Estimates, from a fitted model

# ML-estimated thermal conductivity [W/(m K)]; ML-estimated bulk modulus [gigapascals]; ML-estimated volume per atom V₀ [Å³]; ML-estimated highest optical mode frequency [cm⁻¹]; ML-estimated coefficient of linear thermal expansion [10⁻⁶/K]
TlNdS$_{2}$: 1.23 44.1 27.3 240 15.2
ZrC$_{2}$: 33.1 193 11.36 1100 7.5
LiY$_{0.5}$Er$_{0.5}$F$_{4}$: 3.97 83 11.91 490 12.9
Sr(HO)$_{2}$: 8.1 31.8 11.96 3900 14.1
BaIn2GeS6: 0.82 38.2 24.9 410 10.9
ZnCaSnO$_{4}$: 4.02 135 12.47 670 9.6
RbAg$_{4}$S$_{3}$: 0.53 39.6 22.4 270 31.4
YbCuSnS$_{4}$: 1.43 68 21.3 350 10.2
Gd(AlSe$_{2}$)$_{3}$: 0.99 43.5 24.8 400 12.0
Ga$_{3}$Ag$_{6}$AsO$_{10}$: 1.31 99 13.72 830 8.5
Ag$_{0.0072}$Cu$_{0.1728}$HfSe$_{2}$: 1.27 64 23.7 240 9.8
Re3Te4Cl: 1.30 29.5 26.1 300 15.9
In$_{2}$Te$_{2}$Se: 0.90 26.8 33.5 210 9.9
DySc3S6: 1.90 82 20.6 380 11.5
Cu3NbO3.58Se0.42: 1.21 91 13.36 730 11.2
Zn0.9Fe0.1S: 4.79 75 19.65 340 7.7
Rb$_{2}$SiSe$_{3}$: 0.75 15.9 33.3 490 29.3
Ca$_{5}$Ge$_{2}$Sb$_{6}$ (Pbam): 1.41 43.6 29.4 250 15.2
LiY$_{0.97}$Er$_{0.03}$F$_{4}$ (I4$_{1}$/a): 5.4 81 11.97 460 12.2
NbC0.482N0.482: 53 310 10.81 630 7.7
NbCu$_{3}$Se$_{0.48}$S$_{3.52}$: 2.85 44.8 20.4 440 11.3
HfNiSb: 11.0 131 17.40 240 10.9
Y$_{6}$HgGeS$_{12}$: 1.16 73 22.3 410 10.7
Ge$_{3}$RhAs$_{4}$: 4.92 94 20.4 280 9.0
NaSbS$_{3}$: 1.23 22.0 24.6 380 24.9
NaHoSe$_{2}$: 2.72 42.0 25.3 190 17.2
La2C2S7: 1.20 38.1 22.1 1100 16.1
TbAuCo: 4.81 110 18.47 220 12.0
NiBiSeO: 2.88 81 17.10 440 15.7
GaHO$_{6}$Si$_{2}$: 4.72 65 10.73 2100 6.9
Lu$_{6}$NiTe$_{2}$: 3.96 65 25.1 180 13.3
Sc$_{2}$Ag$_{2}$GeSe$_{5}$: 0.86 56 22.5 290 12.9